Estimated by a model fitted to DFT

F-43m AlSb(110) on F-43m CdS(100) | surrogate r2SCAN+rVV10 | work of separation 0.95 J/m²
NdCd(110) deposited on Ru2Si(001) | surrogate r2SCAN+rVV10 | work of separation 3.49 J/m²
WO3(001) deposited on Ca3V2O8(100) | surrogate r2SCAN+rVV10 | work of separation 0.63 J/m²
Zr5Si3(10-11) deposited on Sc5Ge3(10-10) | surrogate r2SCAN+rVV10 | work of separation 2.98 J/m²
Pt(111) deposited on TbHg(100) | surrogate r2SCAN+rVV10 | work of separation 4.85 J/m²
I41md NbAs(001) on Fd-3m Co3O4(100) | surrogate r2SCAN+rVV10 (remark: this method failed a lab check: work of separation) | work of separation 3.92 J/m²
YRh2(111) deposited on K2O(111) | surrogate r2SCAN+rVV10 (remark: this method failed a lab check: work of separation) | work of separation 1.56 J/m²
Pnma PdGe(111) on Immm Nb3B4(101) | surrogate r2SCAN+rVV10 | work of separation 3.53 J/m²
Pm-3m TbHg(100) on Fm-3m Ag(110) | surrogate r2SCAN+rVV10 | work of separation 2.28 J/m²
ZrSi(010) deposited on K2SO4(001) | surrogate r2SCAN+rVV10 (remark: this method failed a lab check: work of separation) | work of separation 0.37 J/m²
I4/mcm TiSb2(101) on P4/mmm MnIr(112) | surrogate r2SCAN+rVV10 | work of separation 2.92 J/m²
LaS(100) deposited on ZnAl2Te4(100) | surrogate r2SCAN+rVV10 (remark: this method failed a lab check: work of separation) | work of separation 0.76 J/m²
BaF2(110) deposited on AgGaTe2(101) | surrogate r2SCAN+rVV10 | work of separation 0.39 J/m²
MgAg(110) deposited on Na2O(110) | surrogate r2SCAN+rVV10 (remark: this method failed a lab check: work of separation) | work of separation 1.22 J/m²
Ir(110) deposited on PtGe(011) | surrogate r2SCAN+rVV10 | work of separation 3.54 J/m²
Ca(111) deposited on Be(0001) | surrogate r2SCAN+rVV10 | work of separation 2.12 J/m²